These notes report only estimates from a machine-learned model of what the named methods would give, not calculations or measurements. Some random noise has been added.

For reference, the ML-r2SCAN segregation energy (best interface site versus semiconductor bulk, negative values favour pile-up) for Cu (fcc) on Si(110) with a single Sc interstitial at the interface (remark: an idealized interface) is -1.9 eV.
As for an interface between MoNi4 and Si(111) containing W at an interstitial site (remark: an idealized interface), the segregation energy per atom (most stable interface position minus a position inside the semiconductor) with ML-r2SCAN comes out at -3.9 eV.
When the RuAl(110)/rhenium diboride-type ReB2(11-20) stack with 6.7 atoms of O per square nanometre between the layers (remark: this method has passed no lab check, and failed one on pairs that react) is treated with ML-r2SCAN+rVV10, the work of separation (relaxed, with the impurity staying on whichever surface gives the lower energy) is about 3.2 J/m².
ML-HSE06 neutral-interstitial binding energy for C at an interstitial site attached to the SbV cluster in germanium: 3.8 eV.
